# Machine-learning estimates (not calculations)

Calculations on La3Mg2Pd3In (Amm2) with ML-DFT (r2SCAN) yield a minimum Drude plasma frequency over polarization directions of 2.4 eV.

With ML-DFT (r2SCAN), we obtain for BaSrZnAg2Sn2 (Amm2) an imaginary dielectric function ε2 (interband only) at 5 eV of 5.2.

With ML-r2SCAN+rVV10, we obtain for Tl2MnSiSe4 (I-42m, no. 121) a highest LO phonon frequency at Γ of 430 cm^-1.

With ML-DFT-PBEsol, we obtain for NiBrN2 (R-3m) a Fermi-level spin polarization magnitude of 51 %.

With ML-DFT (r2SCAN), we obtain for Y3Rh2Pt (P4/mmm) an imaginary part of the dielectric function at 633 nm of 9.

Calculations on Ag5P3Ir6Au10 (P-4, no. 81) with ML-DFT (r2SCAN) yield a real part of the dielectric constant at a wavelength of 633 nm of -5.

Calculations on Cs2NaInP2 (Ibam, no. 72) with ML-r2SCAN+rVV10 yield a mass density of 4.2 g/cm³.

Calculations on BaLi3Co (Cmmm, no. 65) with ML-DFT (r2SCAN) yield a minimum plasma frequency of 1.2 eV.

Calculations on the ZrSnO4(001) surface (I4_1/a, no. 88) with ML-DFT (r2SCAN) yield a filled surface-state level above Ev of 0.28 eV.

With ML-DFT (r2SCAN), we obtain for LaYAu2 (Amm2, no. 38) an E_coh of 4.7 eV per atom.

Calculations on Ta3AgSi (C2, no. 5) with ML-DFT (r2SCAN) yield a hyperbolic bandwidth of 0.00 eV.

Calculations on AgMgAl4Se8 (R3m, no. 160) with ML-r2SCAN+rVV10 yield an imaginary dielectric function ε2 (interband only) at 0.75 eV of 6.

Calculations on Li6SrPb2O6 (Pc) with ML-r2SCAN shifted to the HSE06 gap yield a refractive index in the long-wavelength limit of 2.0.

With ML-DFT (r2SCAN), we obtain for Sr5Ga (P4/mmm) an imaginary dielectric function ε2 (interband only) at 1.5 eV of 12.

With ML-DFT (r2SCAN), we obtain for K2MoO4 (C2/m, no. 12) an averaged LO-phonon energy ELO of 33 meV.

With ML-hybrid DFT (HSE06), we obtain for TlBa2ErCu2O7 (P4/mmm, no. 123) a reflectance in the transparent region below the gap of 0.14.

With ML-r2SCAN+SOC, we obtain for AgInO(AsO4) (C2/c, no. 15) a valence-band spin-splitting energy of 0.0 meV.

Calculations on VZn (P4/mmm) with ML-DFT (r2SCAN) yield a reflectance (λ = 633 nm) of 51 %.

With ML-DFT (r2SCAN), we obtain for Y2MgAg2Ir2In (P-4m2, no. 115) an avg. Im ε_inter for λ from 800 to 2500 nm of 37.

With ML-r2SCAN+rVV10, we obtain for Al2Sn3Te6 (R3m, no. 160) an imaginary part of the dielectric function at 633 nm of 12.

Calculations on HfZr3 (P6_3/mmc, no. 194) with ML-DFT (r2SCAN) yield a LSPR quality factor −ε′/ε″ (λ = 633 nm) of 0.0.

With ML-DFT (r2SCAN), we obtain for W3AlB4 (Cmm2, no. 35) an ωp,max of 5.5 eV.

With ML-DFT (r2SCAN), we obtain for Ho2NiIn6 (Amm2, no. 38) a daylight transmittance of a 10 nm film of 18 %.

Calculations on C6H7IN2Ir (P-1, no. 2) with ML-r2SCAN+rVV10 shifted to the HSE06 gap yield a threshold energy for direct absorption of 1 per micrometer of 2.7 eV.